HfSe2 (P2_1), europium incorporated on the hafnium sublattice, Δμ at the growth limit of lowest defect ΔHf / ML-r2SCAN with HSE06 band edges (remark: further charges may be stable) / formation energy with Fermi level in mid gap: 1.15 eV
Ba3AlGa2Se3F3 (P2_1/m), selenium-on-fluorine antisite, Δμ at the growth limit of lowest defect ΔHf / ML-r2SCAN with HSE06 band edges (remark: further charges may be stable) / formation energy with Fermi level in mid gap: 1.56 eV
Ag4TiS4 (I-42m), Ni on Ag's site / an ML model of the study of a defect (r2SCAN, against HSE06's band edges, with one trapped carrier's self-interaction removed) (remark: further charges may be stable) / defect's formation energy in mid-gap, under the growth that favours it: 0.80 eV
InGaMoO6 (P321), palladium incorporated on the gallium sublattice / an ML model of the study of a defect (r2SCAN, against HSE06's band edges) (remark: further charges may be stable) / defect's formation energy in mid-gap, under the growth that favours it: -0.13 eV
Ga2SiS (I-42d), phosphorus incorporated on the sulfur sublattice / an ML model of the study of a defect (r2SCAN, against HSE06's band edges) (remark: further charges may be stable) / defect's formation energy in mid-gap, under the growth that favours it: 0.16 eV
ordered GaSb0.25P0.75 (P-43m), phosphorus monovacancy, Δμ at the growth limit of lowest defect ΔHf / ML-r2SCAN+rVV10 with HSE06 band edges (remark: further charges may be stable) / formation energy with Fermi level in mid gap: 2.29 eV
YWN3 (C2/c), carbon incorporated on the nitrogen sublattice, Δμ at the growth limit of lowest defect ΔHf / ML-r2SCAN with HSE06 band edges (remark: further charges may be stable) / formation energy with Fermi level in mid gap: 2.12 eV
RbZn2(HPO4)(PO4) (P-1), F on O's site, in the growth that favours it most / ML-r2SCAN with HSE06 band edges (remark: further charges may be stable) / formation energy with Fermi level in mid gap: 1.28 eV
CaSiO3 (Pm-3m), silicon monovacancy, Δμ at the growth limit of lowest defect ΔHf / ML-r2SCAN with HSE06 band edges (remark: further charges may be stable) / formation energy with Fermi level in mid gap: 0.67 eV
Ca2HfO4 (Pbam), interstitial fluorine, Δμ at the growth limit of lowest defect ΔHf / ML-r2SCAN with HSE06 band edges (remark: further charges may be stable) / formation energy with Fermi level in mid gap: 0.69 eV
PbSn3O4 (P-62c), interstitial gallium / an ML model of the study of a defect (r2SCAN, against HSE06's band edges) (remark: further charges may be stable) / defect's formation energy in mid-gap, under the growth that favours it: 2.93 eV
Cs3ScS3 (C2/m), scandium self-interstitial, Δμ at the growth limit of lowest defect ΔHf / ML-r2SCAN+rVV10 with HSE06 band edges (remark: further charges may be stable) / formation energy with Fermi level in mid gap: 1.27 eV
Ca5Sn2As6 (Pbam), promethium incorporated on the calcium sublattice, Δμ at the growth limit of lowest defect ΔHf / ML-r2SCAN+rVV10 with HSE06 band edges (remark: further charges may be stable) / formation energy with Fermi level in mid gap: 0.44 eV
SiSbAs (Pbam), interstitial hydrogen / an ML model of the study of a defect (r2SCAN+rVV10, against HSE06's band edges) (remark: further charges may be stable) / defect's formation energy in mid-gap, under the growth that favours it: 1.57 eV
GaCoAs2 (I-42d), Ba on Ga's site, in the growth that favours it most / ML-r2SCAN+rVV10 with HSE06 band edges (remark: further charges may be stable) / formation energy with Fermi level in mid gap: 3.69 eV
AgCaPS4 (P21/c), Y on Ca's site, in the growth that favours it most / ML-r2SCAN with HSE06 band edges (remark: further charges may be stable) / formation energy with Fermi level in mid gap: 0.97 eV
La2O2S (C2/c), cobalt incorporated on the oxygen sublattice, Δμ at the growth limit of lowest defect ΔHf / ML-r2SCAN+rVV10 with HSE06 band edges (remark: further charges may be stable) / formation energy with Fermi level in mid gap: 1.91 eV
ScNbO4 (I4_1/amd), interstitial hydrogen, Δμ at the growth limit of lowest defect ΔHf / ML-r2SCAN with HSE06 band edges (remark: further charges may be stable) / formation energy with Fermi level in mid gap: 0.33 eV
MgSe (P3_221), terbium incorporated on the selenium sublattice / an ML model of the study of a defect (r2SCAN+rVV10, against HSE06's band edges) (remark: further charges may be stable) / defect's formation energy in mid-gap, under the growth that favours it: 2.59 eV
Y4(P2Se6)3 (C2), P vacancy, in the growth that favours it most / ML-r2SCAN+rVV10 with HSE06 band edges (remark: further charges may be stable) / formation energy with Fermi level in mid gap: 1.77 eV
Ca2ZnP2 (P2_1/c), magnesium incorporated on the zinc sublattice, Δμ at the growth limit of lowest defect ΔHf / ML-r2SCAN with HSE06 band edges (remark: further charges may be stable) / formation energy with Fermi level in mid gap: 0.20 eV
Al2O3 (Pbcn), strontium incorporated on the aluminum sublattice, Δμ at the growth limit of lowest defect ΔHf / ML-r2SCAN with HSE06 band edges (remark: further charges may be stable) / formation energy with Fermi level in mid gap: 4.43 eV
MgS (F-43m), magnesium monovacancy, Δμ at the growth limit of lowest defect ΔHf / ML-r2SCAN+rVV10 with HSE06 band edges (remark: further charges may be stable) / formation energy with Fermi level in mid gap: 2.14 eV
Cd3TeS2 (Fdd2), yttrium incorporated on the cadmium sublattice, Δμ at the growth limit of lowest defect ΔHf / ML-r2SCAN+rVV10 with HSE06 band edges (remark: further charges may be stable) / formation energy with Fermi level in mid gap: 0.61 eV
Mg2Al2Se5 (P-3m1), Mn on Mg's site, in the growth that favours it most / ML-r2SCAN+rVV10 with HSE06 band edges (remark: further charges may be stable) / formation energy with Fermi level in mid gap: -0.14 eV
CsV3O8 (P2_1/m), cesium-on-vanadium antisite, Δμ at the growth limit of lowest defect ΔHf / ML-r2SCAN with HSE06 band edges (remark: further charges may be stable) / formation energy with Fermi level in mid gap: 4.83 eV
MoO3 (Pna21), Ge on O's site, in the growth that favours it most / ML-r2SCAN with HSE06 band edges (remark: further charges may be stable) / formation energy with Fermi level in mid gap: 0.28 eV
InVO4 (P2/c), nitrogen incorporated on the oxygen sublattice, Δμ at the growth limit of lowest defect ΔHf / ML-r2SCAN with HSE06 band edges (remark: further charges may be stable) / formation energy with Fermi level in mid gap: 3.33 eV
Bi2Si2O7 (C2/m), gallium incorporated on the silicon sublattice, Δμ at the growth limit of lowest defect ΔHf / ML-r2SCAN with HSE06 band edges (remark: further charges may be stable) / formation energy with Fermi level in mid gap: -0.01 eV
tetragonal garnet CaGeO3, silicon incorporated on the germanium sublattice, Δμ at the growth limit of lowest defect ΔHf / ML-r2SCAN with HSE06 band edges (remark: further charges may be stable) / formation energy with Fermi level in mid gap: 0.24 eV
MgAl2O4 (Fd-3m), aluminum self-interstitial, Δμ at the growth limit of lowest defect ΔHf / ML-r2SCAN with HSE06 band edges (remark: further charges may be stable) / formation energy with Fermi level in mid gap: 3.17 eV